Estimated by a model fitted to DFT

| Compound | Symmetry | Case | Method | Remark | Result |
|---|---|---|---|---|---|
| θ-Al2O3 | - | single Ag atom replacing Al paired with the Ca_Al substitutional defect at nearest-neighbour distance | ML-HSE06 | shallow levels aren't counted | ε(-1/-2) above the valence band maximum 1.94 eV |
| beta-Ga2O3 | C2/m | substitutional As on the O site next to Mo on the Ga sublattice | surrogate HSE06 | shallow levels aren't counted | transition level above valence band (+3/+2) 1.21 eV |
| wurtzite AlN | P63mc | Mn substituting for Al next to the Al vacancy | ML-estimated HSE06 | shallow levels aren't counted | -3/-4 thermodynamic level (from VBM) 4.21 eV |
| monoclinic ZrO2 | P21/c | substitutional S on the O sublattice paired with interstitial F | estimated HSE06 | shallow levels aren't counted | thermodynamic +6/+5 level above the valence band 0.33 eV |
| monoclinic HfO2 | - | Be atom occupying a Hf site next to Ti on the Hf site | ML-HSE06 | shallow levels aren't counted | ε(-3/-4) above the valence band maximum 5.64 eV |
| hexagonal La2O3 | P-3m1 | P_La-H_i pair | ML-estimated HSE06 | shallow levels aren't counted | location of ε(+1/-1) above the valence band edge 4.05 eV |
| crystalline InGaZnO4, with Ga and Zn ordered in rows | - | Si substituting for In immediately neighbouring Se occupying one O site | surrogate HSE06 | shallow levels aren't counted | ε(+5/+3) above the valence band maximum 0.07 eV |
| wurtzite GaN | - | C_N-F_N complex | ML-predicted HSE06 | shallow levels aren't counted | position of the +1/-1 level above the VBM 3.03 eV |